Predictions of a model fitted to DFT for possibly hypothetical materials:

| Compound | Symmetry | Functional | Remark | Result |
|---|---|---|---|---|
| Ca4(Ge2Se6)3 | P21/c | ML-r²SCAN+rVV10 shifted to the HSE06 gap | - | direct optical absorption onset E_onset at 10 μm⁻¹ 2.82 eV |
| zinc telluride (110) covered by AlGaN2(100) [wurtzite (11-20)] | - | ML-r²SCAN+rVV10 | - | interface dipole barrier -0.09 eV |
| Nb2Ta3Ni | No. 166 | ML-DFT (r2SCAN) | - | reflectivity (550 nm) 60.8 % |
| LiSn3 | No. 221 | ML-DFT (r2SCAN) | - | solar absorptance of an opaque sample 12.7 % |
| Er4Mg3Co4Ge | No. 129 | ML-DFT (r2SCAN) | 4f moments left out | largest atomic magnetic moment 1.49 μB |
| CaScMg2Ag4 | No. 166 | ML-DFT (r2SCAN) | - | unscreened intraband plasma energy 5.37 eV |
| CPd6Co2 | No. 12 | ML-DFT (r2SCAN) | - | reflectivity (450 nm) 57.1 % |
| AuAl5Te8 | No. 111 | ML-r²SCAN+rVV10 and r²SCAN | - | total infrared intensity 3874 km/mol |
| CsTe2S4 | No. 1 | ML-hybrid DFT (HSE06) | - | predicted smallest valence-to-conduction band separation at the same k-point 1.73 eV |
| Ti4VAg5 | No. 123 | ML-DFT (r2SCAN) | - | rms band velocity at the Fermi level 3.88 ×10⁵ m/s |
| CrNiC | No. 202 | ML-DFT (r2SCAN) | - | Debye temperature θD 593 K |
| TiPd2Tl5 | P-6 | ML-DFT (r2SCAN) | - | Fermi-level density of states 0.466 per eV per atom |